| compound | space group | method | remark | result |
|---|---|---|---|---|
| silicon(100)/Ta₂Co interface, with Hf segregation | - | ML-r2SCAN with HSE06 band edges | this method failed a lab check | electron barrier 0.43 eV |
| SiMgAl₂O₆ | P-3m1, #164 | ML-DD-RSH-CAM with spin-orbit coupling | - | predicted band gap 8.86 eV |